In0.1875Al0.75Ga0.0625As0.1875P0.8125–In0.1875Ga0.8125As0.25Sb0.75 heterointerface on GaAs(001) by ML-HSE06+SOC (remark: this method failed a lab check) -> conduction-band edge of In0.1875Ga0.8125As0.25Sb0.75 above that of In0.1875Al0.75Ga0.0625As0.1875P0.8125 0.09 eV
CdSe–Hg0.375Cd0.3125Mg0.3125Te heterointerface on ZnTe(001) by ML-HSE06+SOC (remark: this method failed a lab check) -> conduction-band edge of Hg0.375Cd0.3125Mg0.3125Te above that of CdSe 0.50 eV
Si0.75Ge0.25/Si0.875Ge0.125 on GaP(001) by ML-HSE06+SOC (remark: this method failed a lab check) -> conduction-band edge of Si0.875Ge0.125 above that of Si0.75Ge0.25 -0.08 eV
In0.9375Ga0.0625As0.75P0.25–In0.4375Al0.5625As0.9375Sb0.0625 heterointerface on InP(110) by ML-HSE06+SOC (remark: this method failed a lab check) -> conduction-band edge of In0.4375Al0.5625As0.9375Sb0.0625 above that of In0.9375Ga0.0625As0.75P0.25 0.56 eV